These calculated values have been blurred a little, so none is exact

Compound & Symmetry & Case & Theory & Remark & Result \\
\hline
wurtzite AlN & - & Ge on Al's site next to Zn on Al's site & approximate HSE06 & - & binding energy when E_F lies at the valence band's top 0.26 eV \\
monoclinic HfO2 & P21/c & complex of niobium on the hafnium site and sulfur on the oxygen site & approximate HSE06 & a level of Nb_Hf–S_O may be missing & binding energy (positive if they attract) (Nb_Hf(+1) + S_O(0) → Nb_Hf–S_O(+1)) 0.78 eV \\
Si & - & vacancy-assisted Sn on Si sites (with V_Si), q = 0, diamond-cubic & approximate r2SCAN & In r2SCAN, at the lowest form, the triplet lies only +0.04 eV from the closed shell before it relaxes, and it has a path only in the smaller cell & migration barrier (in all three dimensions) 1.59 eV \\
sinoite (Si2N2O) & - & F_O-O_N pair & approximate HSE06 & - & 0/-2 level below the conduction band minimum 1.79 eV \\
tungstenite (WS2) & P63/mmc & complex of O at a S site and a H interstitial & approximate HSE06 & - & binding energy (positive if they attract) (between neutral defects) 0.8 eV \\
cubic BN & - & H interstitial next to an extra, interstitial H atom & approximate HSE06 & - & transition level above valence band (+2/0) 2.18 eV \\
α-quartz SiO2 & P3221 & nearest-neighbor pair of magnesium on the silicon site and a hafnium atom occupying a silicon site & approximate HSE06 & - & -1/-2 thermodynamic level (from VBM) 4.01 eV \\
zinc-blende GaAs & F-43m & Be on Ga's site next to S on As's site & approximate HSE06 & - & charge-conserving binding energy for Be_Ga(-1) + S_As(+1) → Be_Ga–S_As(0) 0.23 eV \\